Machine-learning estimates, not calculations

ML-estimated hybrid DFT (HSE06) gives the Ba-Lu pair (Ba_Al–Lu_Al) in α-Al2O3 a binding energy (positive if they attract) (Ba_Al(+1) + Lu_Al(0) → Ba_Al–Lu_Al(+1)) of 0.44 eV.